Task: estimate the ML-r2SCAN result for monoclinic Mg2CoGe2 [C2/m, #12].
Answer: Drude plasma energy ħΩ_p 3.21 eV

Q: What does ML-r2SCAN give for trigonal Mn3Y2UO9 [P-3m1, #164]?
A: The electron effective mass is 8.1 mₑ.

Q: What does ML-r2SCAN give for hexagonal Hf5CuSn3 [P6_3/mcm, #193]?
A: The Drude plasma energy ħΩ_p is 3.06 eV.

Q: What does ML-r2SCAN give for CoGa6 [Cmcm]?
A: The ħω_p (r²SCAN) is 4.68 eV.